Machine-learning estimates, not calculations

ML-predicted HSE06 gives Sc in place of one Hf atom paired with substitutional Si on the O sublattice in monoclinic HfO2 (remark: shallow levels aren't counted) a E(-2/-3) − E_VBM of 3.83 eV.